Crystal, Symmetry, Case, Method, Remark, Result
CuMnZn, "P6₃/mmc, no. 194", -, ML-r²SCAN, -, free-carrier plasma frequency 5.90 eV
Cl₆MnRbRh, "P312, no. 149", -, ML-r2SCAN+U+rVV10, -, formation energy per atom -1.42 eV atom⁻¹
In0.9375Ga0.0625As0.5P0.5/Zn0.3125Cd0.1875Mg0.5Se on AlP0.4375Sb0.5625(001), -, -, ML-HSE06 + spin-orbit coupling, this method failed a lab check, conduction-band edge of Zn₀.₃₁₂₅Cd₀.₁₈₇₅Mg₀.₅Se above that of In₀.₉₃₇₅Ga₀.₀₆₂₅As₀.₅P₀.₅ 0.61 eV
Ta3ZnMo3Se8, P-1, -, ML-HSE, -, estimated bandgap energy 0.00 eV
Pnma SnSe(100) on I-42d CuGaTe2(110), -, -, ML-r2SCAN+rVV10 with HSE06 band edges, -, valence-band edge of SnSe above that of CuGaTe₂ -0.19 eV
"Fd-3m MgSc2S4(100) on P-4m2 AlInP2(001) [zincblende (100)], fit 4", -, -, ML-r2SCAN+rVV10 with HSE06 band edges, -, valence-band edge of MgSc₂S₄ above that of AlInP₂ -1.38 eV
amorphous Ga38Si14S40Sb8, -, -, an ML model of a learned potential, -, ρ 3.57 g/cm3
Rh8Os, I4/mmm, (301) surface, ML-RPBE, -, oxygen adsorption energy calculated with the RPBE functional 0.31 eV
Fm-3m Co₂MnAl(100) deposited on I4/mmm barium peroxide (110), -, -, ML-r2SCAN+rVV10 with HSE06 band edges, this method failed a lab check, Schottky barrier height for electrons 1.25 eV
Pnma strontium hafnate (001) on a P4₂/mnm germanium dioxide (110) substrate, -, -, ML-r2SCAN+rVV10 with HSE06 band edges, -, valence-band edge of SrHfO₃ above that of GeO₂ -0.38 eV
Nb₅O₈Sn₃, "Pm-3m, no. 221", -, ML-r2SCAN+rVV10, -, modulus of rigidity 67 GPa
FeCoAl2, Fm-3m, (111) surface, ML-r²SCAN, -, surface formation energy 2.42 J m-2